orthorhombic Ag2CdGeSe4 by ML-DFT (r2SCAN) → maximum longitudinal piezoelectric strain coefficient 8 pC/N
Na3Nb3O6(BO3)2 [P31m] by ML-DFT (r2SCAN) → maximum longitudinal piezoelectric strain coefficient 44 pC/N
Ca2BeP2 [Pca2_1] by ML-DFT (r2SCAN) → maximum longitudinal piezoelectric strain coefficient 6 pC/N
Mg2ZnWN4 [I-42m] by ML-DFT (r2SCAN) → maximum longitudinal piezoelectric strain coefficient 2 pC/N